# Properties predicted by machine learning for known or invented materials

## orthorhombic K2Li4Te3 [Fmm2]
ML-r2SCAN and r2SCAN+rVV10 results
electronic contribution to the dielectric constant: 4.3

## Ba2FeScO6 [P63mc]
ML-r2SCAN+U results
hole effective mass: 3 m0

## K2PaF7 [C2/c], at 300 K
ML-DFT-r2SCAN results
lattice thermal conductivity without isotope scattering: 0.9 W/m-K

## SrMgCd4Hg2S8 [Pmn21]
ML-r2SCAN+rVV10 results
ΔE_f: -0.9 eV per atom